Machine-learning estimates, not calculations

crystal & space group & case & method & remark & result \\
\hline
SiC & P63mc & Mo migration by the vacancy mechanism, 4H, on C's site, paired with a vacancy of C, charge +2 & surrogate r2SCAN & - & migration barrier 5.27 eV \\
silicon & - & Li–P complex (Li_{i}–P_{Si}) & ML-HSE06 & - & binding energy Eb (P_{Si}^+ + Li_{i}^+ + 2 e⁻ -> (P_{Si}-Li_{i})^0, isolated defects minus complex) -0.01 eV \\
A-type lanthanum oxide & - & Na–Fe complex (Na_{La}–Fe_{La}) & ML-estimated HSE06 & - & binding energy Eb (neutral defects, isolated defects minus complex) 0.6 eV \\
magnesium oxide & - & Li–F complex (Li_{i}–F_{O}) & estimated HSE06 & - & binding energy Eb (neutral defects, isolated defects minus complex) 0.33 eV \\
monoclinic HfO2 & P21/c & Hf on O's site next to a vacancy of Hf & ML-estimated HSE06 & shallow levels aren't counted & (3-/4-) CTL above the VBM 5.02 eV \\
rhombohedral lithium tantalate & #161 & Sn diffusing interstitially, q = 0 & ML-estimated r2SCAN & - & migration barrier 0.92 eV \\
zinc-blende ZnS & #216 & Mo diffusing interstitially, q = +1 & ML-r2SCAN & - & migration barrier 0.95 eV \\
zinc oxide & - & S–Fe complex (S_{O}–Fe_{Zn}) & ML-estimated HSE06 & - & binding energy Eb (Fe_{Zn}^2+ + S_{O}^0 -> (Fe_{Zn}-S_{O})^2+, isolated defects minus complex) 0.1 eV \\
monoclinic zirconia & - & Re–La complex (Re_{Zr}–La_{Zr}) & ML-HSE06 & - & binding energy Eb (La_{Zr}^- + Re_{Zr}^3+ -> (La_{Zr}-Re_{Zr})^2+, isolated defects minus complex) 0.81 eV \\
2H-molybdenum disulfide & #194 & vacancy–N complex (Va_{S}–N_{S}) & estimated HSE06 & shallow levels aren't counted & (+/0) CTL above the VBM 0.25 eV \\
HfZrO4 & Pc & Y on Hf's site next to interstitial Na, an ordered alloy & ML-HSE06 & - & binding energy Eb (neutral defects, isolated defects minus complex) 4.97 eV \\
gallium arsenide & - & Nb–Mn complex (Nb_{Ga}–Mn_{Ga}) & surrogate HSE06 & - & binding energy Eb (Mn_{Ga}^- + Nb_{Ga}^+ -> (Mn_{Ga}-Nb_{Ga})^0, isolated defects minus complex) 0.51 eV \\
diamond-cubic Ge & Fd-3m & Te on Ge's site next to interstitial Li & ML-HSE06 & - & binding energy Eb (Te_{Ge}^2+ + Li_{i}^+ + 2 e⁻ -> (Te_{Ge}-Li_{i})^+, isolated defects minus complex) 0.06 eV \\
gallium nitride & - & Hf–Ca complex (Hf_{Ga}–Ca_{Ga}) & estimated HSE06 & - & binding energy Eb (Ca_{Ga}^- + Hf_{Ga}^+ -> (Ca_{Ga}-Hf_{Ga})^0, isolated defects minus complex) 0.57 eV \\
bixbyite indium oxide & - & H–Mo complex (H_{i}–Mo_{In}) & ML-HSE06 & shallow levels aren't counted & (3+/2+) CTL above the VBM 1.98 eV \\
fluorite calcium fluoride & - & Na–N complex (Na_{Ca}–N_{F}) & ML-estimated HSE06 & - & binding energy Eb (N_{F}^3+ + Na_{Ca}^- -> (N_{F}-Na_{Ca})^2+, isolated defects minus complex) 2.24 eV \\
cadmium telluride & - & N–vacancy pair moving on the Te sublattice, q = -1 & estimated HSE06 & - & migration barrier 1.93 eV \\
α-SnO & P4/nmm & Ga on Sn's site next to Li on Sn's site & estimated HSE06 & - & binding energy Eb (EF at midgap, isolated defects minus complex) 0.11 eV \\
bixbyite scandium oxide & #206 & Ba diffusing interstitially, q = +2 & ML-estimated r2SCAN & - & migration barrier 2.02 eV \\
quartz (silica) & #154 & Cu–Zn complex (Cu_{i}–Zn_{Si}) & ML-HSE06 & - & binding energy Eb (EF at midgap, isolated defects minus complex) 2.93 eV \\
zinc-blende SiGe & - & P–Au complex (P_{Si}–Au_{Ge}), chemically ordered alloy & ML-predicted HSE06 & - & binding energy Eb (Au_{Ge}^- + P_{Si}^+ -> (Au_{Ge}-P_{Si})^0, isolated defects minus complex) 0.87 eV \\
β-silicon nitride & - & Mg–C complex (Mg_{Si}–C_{Si}) & ML-estimated HSE06 & shallow levels aren't counted & (0/-) CTL above the VBM 0.94 eV \\
BN & F-43m & Lu on B's site next to interstitial F & ML-predicted HSE06 & - & binding energy Eb (neutral defects, isolated defects minus complex) 1.45 eV \\
2H-tungsten diselenide & - & Si–As complex (Si_{Se}–As_{W}) & ML-predicted HSE06 & shallow levels aren't counted & (+/0) CTL below the CBM 1.43 eV \\
wurtzite AlN & P63mc & Na on Al's site next to Sn on Al's site & ML-HSE06 & - & binding energy Eb (neutral defects, isolated defects minus complex) 4.23 eV \\
monoclinic gallium oxide & - & Mn–vacancy complex (Mn_{i}–Va_{Ga}) & estimated HSE06 & - & binding energy Eb (neutral defects, isolated defects minus complex) 7.39 eV \\
α-alumina & - & vacancy–C complex (Va_{Al}–C_{O}) & estimated HSE06 & - & binding energy Eb (C_{O}^0 + Va_{Al}^3- -> (C_{O}-Va_{Al})^3-, isolated defects minus complex) 0.4 eV \\
rutile germanium dioxide & - & Be–Se complex (Be_{i}–Se_{O}) & ML-estimated HSE06 & shallow levels aren't counted & (4+/2+) CTL below the CBM 3.44 eV \\
zinc telluride & - & Ta–Ge complex (Ta_{Zn}–Ge_{Zn}) & ML-estimated HSE06 & - & binding energy Eb (neutral defects, isolated defects minus complex) 0.21 eV \\
tetragonal hafnium silicate & #141 & Ge–As complex (Ge_{Si}–As_{Si}) & ML-estimated HSE06 & - & binding energy Eb (As_{Si}^- + Ge_{Si}^2- -> (As_{Si}-Ge_{Si})^3-, isolated defects minus complex) -0.19 eV \\
indium phosphide & - & P–As complex (P_{In}–As_{In}) & surrogate HSE06 & - & binding energy Eb (neutral defects, isolated defects minus complex) 0.57 eV \\
wurtzite beryllium oxide & #186 & In diffusing interstitially, q = +3 & surrogate r2SCAN & - & migration barrier 1.71 eV \\